Within ML-r²SCAN on a learned potential's paths, tin vacancy hopping in hocartite (Ag2FeSnS4) (ion charge: 2, path: the easiest) is found to have a migration barrier of 0.94 eV. Within ML-DFT-r2SCAN, the (1 0 -1) Y25Zn12Mo2Pd8Ru3 surface (Pm, no. 6) is found to have a surface energy of 1.19 J/m2. Within ML-r²SCAN+rVV10, amorphous titanium bismuth oxide (Bi/(Ti+Bi) = 0.14) (remark: a learned potential made the glass) is found to have a Young's modulus of 111 GPa. InxGa1−xN (x = 0.3125)/MgxZn1−xO (x = 0.375), strained to Cd0.25Zn0.75O (0001) was studied in ML-HSE06 with spin–orbit coupling (remark: this method failed a lab check), where its hole barrier from the first layer into the second equals 0.48 eV. the Ge2Nb2O9/GaN interface was studied in ML-r²SCAN with hybrid band edges (remark: a learned potential made the glass; this method failed a lab check), where its electron barrier equals 1.14 eV. BaZnGeSe4 (Ama2, no. 40) was studied in ML-DFT-HSE06, where its electronic permittivity equals 5.43. Within ML-r²SCAN and r²SCAN+rVV10, ordered Cs2Si0.5Sn0.5Se3 (P-1, no. 2) is found to have a static permittivity of 7.5. amorphous Ta59Mg29Hf12 oxide was studied in ML-r²SCAN+rVV10 (remark: a learned potential made the glass), where its formation energy equals -3.12 eV/atom. rhombohedral Ba2BiSbO6(11-20) with a cubic CdTe(110) overlayer was studied in ML-r²SCAN+rVV10 with HSE06 band edges, where its valence offset (film less substrate) equals 0.89 eV. fluorite-type bismuth tetroxide was studied in ML-DFT-r2SCAN, where its estimated band gap equals 0.00 eV. Within ML-r²SCAN, quasi-harmonic to first order, Pt3P (P63/mmc) is found to have a mean linear thermal expansion at 300 K by r2SCAN of 10.3 10⁻⁶/K. Within ML-DFT-r2SCAN, amorphous AlSiTiOx (Al:Si:Ti = 56:37:7) (remark: a learned potential made the glass) is found to have a formation energy of -3.04 eV/atom. Within ML-r²SCAN with HSE06 band edges, NbGa3 deposited on β-Ga2O3(100) (remark: this method failed a lab check) is found to have an electron barrier of 0.53 eV. Within ML-r²SCAN+rVV10, cubic CsCl(110) grown on rhombohedral LaCuO2(01-12) (remark: this method failed a lab check) is found to have a work of separation of 0.46 J/m². Within ML-DFT-r2SCAN, KLiSO4 (P63) is found to have a hole mass of 8.6 m_e. Within ML-DFT-HSE06, Ba5SrTa3Al3O18 (C2/m) is found to have an electronic permittivity of 3.96.